| compound | symmetry | case | theory | remark | result |
|---|---|---|---|---|---|
| CuCd2AlTe4 | P-1 | - | ML-DFT-r2SCAN | - | optical dielectric constant 8.0 |
| Ba₂Ca₆AgRh | Pmma | - | ML-DFT-r2SCAN | - | E_form -0.2 eV per atom |
| P42/mnm IrO2(100) on P-3m1 SrMg2N2(0001) | - | - | ML-r²SCAN+rVV10 with HSE06 band edges | this method failed a lab check | n-SBH 2.1 eV |
| Cu₂ZnGeS₄ (CZGS) | P-42m | temperature: 300 K | ML-DFT-r2SCAN | - | phonon thermal conductivity of the isotopically pure crystal 10 W m⁻¹ K⁻¹ |
| SrAg₂Sn₂Cl₈ | Pnma | - | ML-r²SCAN+rVV10 | - | bulk modulus B 23 GPa |
| glassy 37Al₂O₃–31.1Y₂O₃–31.9HfO₂ (mol%) | - | - | ML-r²SCAN+rVV10 | a learned potential made the glass | mass density (ρ) 5.4 g/cm³ |
| Li₆YScGeWO₇ | P1 | - | ML-DFT-r2SCAN | - | E_form -2.3 eV per atom |
| HfTaB2 | Amm2 | - | ML-DFT-r2SCAN | - | shear modulus 200 GPa |